Estimates, from a fitted model

# ML-estimated melting temperature [K]; ML-estimated Debye temperature [K]; ML-estimated compression modulus [gigapascals]; ML-estimated mean atomic volume [Å³]
Ho0.6Sm0.4S0.99O0.006, 2308 259 84 21.3
CaFe2, 1293 329 78 17.24
BaF8Zn3, 1167 344 71 12.92
PC2N3O2, 332 234 10.0 16.06
Ce3BeSi3B2C2, 1878 417 121 15.35
CdNd2Te4, 1472 167 43.1 34.3
Mn2PbZr, 1505 267 95 18.01
ErO3Y, 2517 445 154 14.28
I4Pb, 518 96.7 10.8 44.2
SmSiRh, 1790 254 116 19.30
HRbS, 591 175 14.0 25.3
AgAlMgTe3, 1140 182 41.9 30.8
CsHg3Cl7, 580 121 15.8 29.4
F23Lu3Pb2Sb2, 904 247 47.6 14.50
S6SbTl9, 707 112 20.7 27.8
RbCo2Br5, 751 134 13.9 29.2